| Compound | Space group | System | Theory | Remark | Result |
|---|---|---|---|---|---|
| P63/mmc BN(0001) on I4/mmm Th2N2Te(101), fit 2 | - | - | ML-r2SCAN+rVV10 with HSE06 band edges | - | ΔEv (BN relative to Th2N2Te) -3.63 eV |
| Be5Au/InGaAs2(001) | - | - | ML-r2SCAN with HSE06 band edges | this method failed a lab check | n-type barrier height -0.12 eV |
| TiO2 (titania) | Pnma, #62 | Ag_i | an ML model of the study of a defect (r2SCAN, against HSE06's band edges) | further charges may be stable | energy of formation of the defect with the Fermi energy at the gap centre, in the growth limit that favours it 1.31 eV |
| 1L-TiS3 supported on Ru(11-20) | - | - | ML-r2SCAN+rVV10 with HSE06 band edges | this method failed a lab check | n-type barrier height 0.08 eV |
| HfGe | Pnma, #62 | - | ML-DFT-r2SCAN | - | direction-averaged coefficient of linear thermal expansion (CLTE) at 300 K 9.1 10⁻⁶/K |
| a-Bi19.6Pb17.5Nb4.6O58.3 | - | - | ML-r2SCAN+rVV10 | a learned potential made the glass | Young's modulus of elasticity 33.2 GPa |
| amorphous Ti90Ba10 oxide | - | - | ML-r2SCAN+rVV10 | a learned potential made the glass | Young's modulus of elasticity 109 GPa |
| Be2Zn3TeS4 | Imm2, #44 | - | ML-DFT-r2SCAN | - | ion-clamped dielectric constant (r²SCAN) 5.82 |
| Ni3InTiPt4 | P-43m, #215 | - | ML-DFT-HSE06 | - | predicted energy gap 0.00 eV |
| BaMg2P2(0001) grown on rhombohedral CuAlO2(01-12) | - | - | ML-r2SCAN+rVV10 with HSE06 band edges | - | ΔEv (BaMg2P2 relative to CuAlO2) 1.23 eV |
| Ba2TlAlO5 | P63/mmc, #194 | V_Ba migration, ion charge: 2, path: the easiest | ML-r2SCAN on a learned potential's paths | - | migration barrier 1.56 eV |
| Sr25Er3Lu2Se8S12 | I4/m, #87 | - | ML-r2SCAN+rVV10 | 4f levels left out | predicted energy gap 0.00 eV |